A Sn-for-Bi substitution (SnBi) in BiS2 in No. 12 was studied in an ML model of the study of a defect (r2SCAN+rVV10, against HSE06's band edges) (remark: further charges may be stable), where its defect's formation energy in mid-gap, under the growth that favours it equals 0.55 eV.
HfSiPtO6(201) surface in No. 136 (from the bulk band edges) was studied in ML-r2SCAN+U, where its ionization potential equals 6.92 eV.